Machine-learning estimates, not calculations

1. monoclinic HfO2, Ti at a site normally held by Hf directly beside Ta occupying one Hf site: surrogate HSE06 energy gain upon Ta_Hf(-1) + Ti_Hf(-1) → Ta_Hf–Ti_Hf(-2) 0.01 eV
2. wurtzite GaN, one P atom in place of a host Ga atom directly beside one Ga atom in an interstitial position: estimated HSE06 E_B (neutral) 2.38 eV